# Approximate values from a learned model for possibly hypothetical materials (not first-principles results)

We ran ML-r2SCAN with HSE06 band edges on a Br atom occupying a Se lattice site (BrSe) in AgCu2PSe4 (I-42m, No. 121) (remark: further charges may be stable) and found that its transition level above valence band (0/-1) is 0.6 eV.
We ran ML-DFT (r2SCAN) on non-crystalline As-In-Ge (33 at.% In and 10 at.% Ge, balance As) (remark: a learned potential made the glass) and found that its static dielectric constant is 21.
We ran ML-DFT (r2SCAN) on non-crystalline Hf24.9Mg15.6Al1.7O37.6N20.2 (remark: a learned potential made the glass) and found that its static dielectric constant is 19.
When the Au(001)/Si-terminated Mo5Si3(110) interface is calculated with ML-r2SCAN+rVV10 (remark: this method failed a lab check), the work of separation is 2.6 J/m².
When CuScTi12O26 (C2/m) is calculated with ML-r2SCAN+U and HSE06, the static dielectric constant is 31.
When the BiPO4(10-10)/HfSiO4(100) interface, coincidence cell 2 is calculated with ML-r2SCAN+rVV10 (remark: this method failed a lab check), the work of separation is 1.0 J/m².
We ran ML-DFT (r2SCAN) on lithium indium uranium oxide (LiInU2O8) (C2/c, No. 15) and found that its hole mass is 3.0 m_e.
We ran ML-DFT (r2SCAN) on non-crystalline lanthanum aluminum hafnium oxide (La0.67Al0.21Hf0.12O1.56) (remark: a learned potential made the glass) and found that its static dielectric constant is 22.
We ran ML-r2SCAN+rVV10 with HSE06 band edges on a Na(110)/CaO(100) stack (remark: this method failed a lab check) and found that its electron barrier is 1.7 eV.
When Co/ZnO(10-10) is calculated with ML-DFT (r2SCAN), the interface energy is 2.5 J/m².
We ran ML-r2SCAN+rVV10 with HSE06 band edges on P4mm BaTiO3(100) on Fm-3m Cs2TeCl6(110) and found that its valence offset (film less substrate) is 0.1 eV.
We ran ML-r2SCAN+rVV10 on Gd2Y3Br9Cl6 (C2/m, No. 12) and found that its formation energy is -2.3 eV per atom.
We ran an ML model of a dielectric-dependent hybrid + spin-orbit coupling on PbZrO3/La0.5Y0.5Al0.25Sc0.75O3 on SrTiO3(001) (remark: this method failed a lab check) and found that its electron barrier from the first layer into the second is 2.4 eV.
When NaI(100) with a Sr2Ta2O7(010) overlayer is calculated with ML-r2SCAN+rVV10 with HSE06 band edges, the valence offset (film less substrate) is -1.7 eV.
When the Zn0.25Mg0.75S0.8125Se0.1875/AlAs interface, pseudomorphic on Si0.5Ge0.5(001) is calculated with ML-HSE06 + spin-orbit coupling (remark: this method failed a lab check), the electron barrier from the first layer into the second is -0.1 eV.
When a copper-on-boron antisite in B₃CuP₂Se₂ (P-4m2) (growth conditions most conducive to defect formation) is calculated with ML-r2SCAN with HSE06 band edges (remark: further charges may be stable), the formation energy with Fermi level in mid gap is 0.7 eV.
When monolayer SnS2 contacted by Re(10-10) is calculated with ML-r2SCAN+rVV10, the unrelaxed work of separation is 7.6 J/m².
We ran ML-r2SCAN+rVV10 with HSE06 band edges on a TiSi2(010) [Cmcm]/Cs2O(0001) stack (remark: this method failed a lab check) and found that its electron barrier is 1.7 eV.
When VB2 on GaN(10-10) is calculated with ML-r2SCAN with HSE06 band edges (remark: this method failed a lab check), the electron barrier is 0.8 eV.
We ran ML-DFT (r2SCAN) on La2Zr2O7 (Cmc21) and found that its mean electron effective mass is 1.8 electron masses.
We ran ML-DD-RSH-CAM on H in an interstitial position (H(i)) in lutetium tantalum oxide (LuTaO4) (I41/a, No. 88) (remark: further charges may be stable) and found that its transition level above valence band (0/-1) is 5.3 eV.
We ran ML-r2SCAN+rVV10 on a (110)-oriented surface of manganese tantalum telluride (MnTaTe) (F-43m, No. 216) and found that its ionization potential is 4.0 eV.
When CsOCl4 (C2/c, No. 15) is calculated with ML-r2SCAN+rVV10, the formation energy is -0.9 eV per atom.
We ran ML-DD-RSH-CAM on As vacancy in HgAlAsS (R3m) (remark: further charges may be stable) and found that its transition level above valence band (+1/0) is 1.1 eV.